Within ML-DFT-r2SCAN, YScZnAg (No. 148) is found to have a Drude plasma energy ħΩ_p of 3.68 eV.
Within ML-DFT-r2SCAN, La2NiIr3As4 (No. 115) is found to have a Drude plasma energy ħΩ_p of 3.50 eV.
Ti3Cd2SnS (P42/mmc) was studied in ML-DFT-r2SCAN, where its Drude plasma energy ħΩ_p equals 2.13 eV.
Within ML-DFT-r2SCAN, Sc2Au2Ag (C2/c) is found to have a Drude plasma energy ħΩ_p of 3.18 eV.
Cu2PS4 (No. 82) was studied in ML-DFT-r2SCAN, where its Drude plasma energy ħΩ_p equals 1.97 eV.
Within ML-DFT-r2SCAN, Al2ZnCu2Ag2As (No. 160) is found to have a Drude plasma energy ħΩ_p of 5.78 eV.
Within ML-DFT-r2SCAN, HfZr2Ir2CuAl3 (No. 38) is found to have a Drude plasma energy ħΩ_p of 3.31 eV.
VCu4RuRh5 (Pmma) was studied in ML-DFT-r2SCAN, where its Drude plasma energy ħΩ_p equals 3.96 eV.
Within ML-r2SCAN+rVV10, CdGa4 (No. 87) is found to have a Drude plasma energy ħΩ_p of 9.74 eV.
F2Ca3 (No. 64) was studied in ML-DFT-r2SCAN, where its Drude plasma energy ħΩ_p equals 2.50 eV.
Ca3Y3Sc2Pd16 (No. 160) was studied in ML-DFT-r2SCAN, where its Drude plasma energy ħΩ_p equals 2.97 eV.
Within ML-r2SCAN+rVV10, from the Fermi surface, Sr6Ca2YO9 (P-3m1) is found to have an average unscreened plasma frequency of 2.39 eV.
Within ML-DFT-r2SCAN, LaNd2B3Pt9 (P4mm) is found to have a Drude plasma energy ħΩ_p of 3.63 eV.
La14Hf3Ga4Ru (P4/nmm) was studied in ML-DFT-r2SCAN, where its Drude plasma energy ħΩ_p equals 2.13 eV.
GdCo12B6 (No. 166) was studied in ML-DFT-r2SCAN, where its Drude plasma energy ħΩ_p equals 2.77 eV.
Mg5Rh4 (No. 139) was studied in ML-DFT-r2SCAN, where its Drude plasma energy ħΩ_p equals 4.65 eV.
Mg2Zr9Zn2CuPd4 (No. 164) was studied in ML-DFT-r2SCAN, where its Drude plasma energy ħΩ_p equals 2.40 eV.
Within ML-DFT-r2SCAN, Fe10Cu5Se12S8 (No. 12) is found to have a Drude plasma energy ħΩ_p of 1.34 eV.
Within ML-DFT-r2SCAN, NiCo2Te6 (C2/m) is found to have a r2SCAN plasma frequency of 3.36 eV.
Hf2Y (No. 63) was studied in ML-DFT-r2SCAN, where its Drude plasma energy ħΩ_p equals 2.99 eV.
Mn2Al3Fe5Ge5 (No. 131) was studied in ML-DFT-r2SCAN, where its Drude plasma energy ħΩ_p equals 2.21 eV.
Pd6SnAu5 (No. 65) was studied in ML-DFT-r2SCAN, where its Drude plasma energy ħΩ_p equals 5.34 eV.
Within ML-DFT-r2SCAN, Ta4Nb6Cu2Ge3 (No. 141) is found to have a r2SCAN plasma frequency of 2.80 eV.
BaMnGe (No. 129) was studied in ML-DFT-r2SCAN, where its Drude plasma energy ħΩ_p equals 0.51 eV.
Within ML-DFT-r2SCAN, La2RhAuGa (No. 11) is found to have a Drude plasma energy ħΩ_p of 2.88 eV.
Ba2Sr2In3Si (No. 160) was studied in ML-DFT-r2SCAN, where its Drude plasma energy ħΩ_p equals 1.84 eV.
Pd7In3 (No. 12) was studied in ML-DFT-r2SCAN, where its Drude plasma energy ħΩ_p equals 4.39 eV.
Within ML-DFT-r2SCAN, YIn2F4 (No. 139) is found to have a Drude plasma energy ħΩ_p of 3.66 eV.
CaRhGe2 (No. 63) was studied in ML-DFT-r2SCAN, where its Drude plasma energy ħΩ_p equals 4.76 eV.
Li3Ag6In (No. 11) was studied in ML-r2SCAN, from the Fermi surface, where its average unscreened plasma frequency equals 5.61 eV.
U2VRe (P4/mmm) was studied in ML-r2SCAN, from the Fermi surface, where its average unscreened plasma frequency equals 4.51 eV.
Hf6CrRh (No. 139) was studied in ML-DFT-r2SCAN, where its Drude plasma energy ħΩ_p equals 3.14 eV.